Surrogate-model predictions

crystal & method & remark & work of separation [J/m²] \\
\hline
C2/c Cu6Sn5(001) on Fm-3m LiCl(100) & surrogate r2SCAN+rVV10 & this method failed a lab check: work of separation & 0.37 \\
film of tetragonal FeNi(001) on sillenite-type Bi₁₂GeO₂₀(100) & surrogate r2SCAN+rVV10 & this method failed a lab check: work of separation & 1.75 \\
P4/mmm NbRu(101) on P212121 Ag2GeO3(001) & surrogate r2SCAN+rVV10 & this method failed a lab check: work of separation & 3.18 \\
film of cubic ZrMo₂(100) on cubic LaMg(110) & surrogate r2SCAN+rVV10 & - & 2.71 \\